At the ML-r²SCAN+rVV10 level, GaSCl (R3m, rhombohedral) shows a formation energy of -1.1 eV per atom.
At the ML-r²SCAN+rVV10 level, Sr2Ag2SeSF2 (P4/nmm, tetragonal) shows a formation energy of -2.3 eV per atom.
According to ML-HSE06+D3, Hg2PCl (Pmma, orthorhombic) has a formation energy of -0.3 eV per atom.
According to ML-r2SCAN, LaY3O6 (I4_1/acd, tetragonal) has a formation energy of -3.8 eV per atom.